Neural-network predictions (not simulated directly):

With ML-DFT (r2SCAN), we obtain for the neutral N vacancy in C3 N5 Ti10 in P2/m (N-rich) a formation enthalpy of 3.48 eV.
With ML-r2SCAN+rVV10, we obtain for the neutral In vacancy in Al1 In1 S6 Si2 in I4/mcm (In-rich) a formation enthalpy of 1.46 eV.
With ML-DFT (r2SCAN), we obtain for the neutral O vacancy in La1 O5 Sc1 Sr2 in P1 (O-rich) a formation enthalpy of 6.64 eV.
With ML-DFT (r2SCAN), we obtain for a neutral Cd vacancy in Sr10Zn2Cd35Ga4Au14 in P-3m1 (Cd-rich) a formation enthalpy of 0.29 eV.
Calculations on a neutral O vacancy in YInO3 in P63cm (O-rich) with ML-DFT (r2SCAN) yield a formation enthalpy of 4.28 eV.
With ML-DFT (r2SCAN), we obtain for the neutral W vacancy in Ba2 O12 W3 in Pbcn (W-rich) a formation enthalpy of 12.44 eV.
With ML-DFT (r2SCAN), we obtain for a neutral Ru vacancy in RuSbTe in P21/c (Ru-rich) a formation enthalpy of 2.74 eV.
With ML-DFT (r2SCAN), we obtain for the neutral Ni vacancy in Be62 Ni7 Pr1 in P4mm (Ni-rich) a formation enthalpy of 2.07 eV.
With ML-DFT (r2SCAN), we obtain for the neutral O vacancy in O3 Sn1 Ti1 in Pnma (O-rich) a formation enthalpy of 4.78 eV.
With ML-DFT (r2SCAN), we obtain for a neutral Se vacancy in BaCaGa4Ge2Se12 in Cmme (Se-rich) a formation enthalpy of 1.49 eV.
With ML-DFT (r2SCAN), we obtain for the neutral Sr vacancy in Ge5 Pt3 Sr2 in Ibam (Sr-rich) a formation enthalpy of 3.55 eV.
With ML-r2SCAN+U, we obtain for the neutral O vacancy in Fe7 O24 Sr8 W1 in Pm-3m (O-rich) a formation enthalpy of 1.06 eV.